# Surrogate-model predictions for real and hypothetical materials

With ML-r²SCAN+rVV10 and r²SCAN, we obtain for Gd2CCl2 (Cm, #8) a hole polaron mass of 4.0 m_e. Calculations on AgInAl4As8 (C2, #5) with ML-r²SCAN+rVV10 and r²SCAN yield a hole polaron mass of 0.53 m_e. Calculations on AgCd2AlO4 (Pmn21, #31) with ML-r²SCAN yield a hole polaron mass of 6.4 m_e. With ML-r²SCAN+rVV10 and r²SCAN, we obtain for Te3SO8 (P-1, #2) a hole polaron mass of 7.0 m_e.